{"compound": "CdAl4Sb4S", "space_group": "R3m", "system": "neutral S vacancy, S-rich", "method": "ML-r2SCAN+rVV10", "defect formation energy [eV]": 3.5}
{"compound": "U₂SbC₂", "space_group": "I4/mmm", "system": "neutral V_C defect, C-rich growth conditions", "method": "ML-r²SCAN", "defect formation energy [eV]": 1.1}